Estimated by a model fitted to DFT

tetragonal PdHg(110)/D0a Cu$_{3}$Al(001) by estimated r²SCAN+rVV10 → ideal work of separation 2.34 J m⁻²
Na(110)/Si-terminated 312 MAX-type Ti$_{3}$SiC$_{2}$(0001) interface by estimated r²SCAN+rVV10 (remark: this method has passed no lab check, and failed one on pairs that react) → ideal work of separation 1.37 J m⁻²